A fitted model's guesses for real and hypothetical materials (not first-principles results):

We ran ML-DFT (r2SCAN) on orthorhombic Cu3Zn10Mg14Sr (P222_1, no. 17) and found that its plasma frequency is 4.34 eV.
When orthorhombic RuTi2B2 (Pmmm, no. 47) is calculated with ML-DFT (r2SCAN), the plasma energy in r2SCAN is 3.38 eV.
When orthorhombic Zn2In (Cmcm, no. 63) is calculated with ML-DFT (r2SCAN), the plasma frequency is 8.51 eV.
When hexagonal Al3TiHf2 (P6_3/mmc, no. 194) is calculated with ML-DFT (r2SCAN), the plasma frequency is 2.59 eV.